Predictions of a model fitted to DFT for known or invented materials (not simulated directly).

At the ML-DFT (r2SCAN) level, a Br1 Cl3 Pb2(172) slab in Cmcm, No. 63 (from the bulk band edges) shows an ionization potential of 7.18 eV. At the ML-DFT (r2SCAN) level, Au17 Ba2 in R-3m, No. 166 shows a shear modulus of 19.9 GPa.